Estimated by a model fitted to DFT

Crystal; Functional; Remark; Work of separation [J/m²]
cubic LiZn(100)/cubic strontium selenide (100) interface; ML-predicted r²SCAN+rVV10; this method failed a lab check: work of separation; 0.73
hexagonal hafnium(10-11)/cubic tantalum carbide (100) interface; ML-predicted r²SCAN+rVV10; -; 3.8
orthorhombic Ir2Si(100)/tetragonal dimolybdenum boride (001) interface; ML-predicted r²SCAN+rVV10; -; 5.44
trigonal MgAl2C2(0001)/trigonal CaIr2P2(0001) interface; ML-predicted r²SCAN+rVV10; -; 1.85
bcc chromium(111)/face-centered cubic platinum(111) interface; ML-predicted r²SCAN+rVV10; -; 5.31
Cmcm YSi(001) on F-43m ZnSe(111)A; ML-predicted r²SCAN+rVV10; this method failed a lab check: work of separation; 1.25
hexagonal palladium monotelluride (10-10)/double perovskite tricalcium tungstate (10-1) interface; ML-predicted r²SCAN+rVV10; this method failed a lab check: work of separation; 0.6
orthorhombic Ru4Si3(001)/cubic lead titanate (100) interface; ML-predicted r²SCAN+rVV10; this method failed a lab check: work of separation; 1.76